Rough figures, taken from calculations and perturbed at random

Compound & Symmetry & System & Functional & Remark & Result \\
\hline
cubic Sc2O3 & Ia-3 & vacancy of O next to a vacancy of O & approximate HSE06 & - & charge-state transition level (0/1+) under the CBM 1.42 eV \\
boron nitride (BN) & F-43m & C–C defect pair (C_{N}–C_{N}) & approximate HSE06 & - & charge-state transition level (1−/0) under the CBM 4.13 eV \\
α-alumina & R-3c & vacancy–Ge defect pair (V_{Al}–Ge_{Al}) & approximate HSE06 & Ge_Al–v_Al can rearrange into a lower defect & charge-state transition level (1−/0) under the CBM 6.58 eV \\
zircon-type hafnium silicate & - & vacancy–Ti defect pair (V_{Si}–Ti_{Hf}) & approximate HSE06 & the host may rearrange around Ti_Hf–v_Si(+1); a lower state of Ti_Hf–v_Si(+1) may be missing; Ti_Hf–v_Si can rearrange into a lower defect & charge-state transition level (1−/1+) under the CBM 5.08 eV \\
wurtzite AlN & P63mc & Ga on Al's site next to Zr on Al's site & approximate HSE06 & - & charge-state transition level (0/1+) under the CBM 0.95 eV \\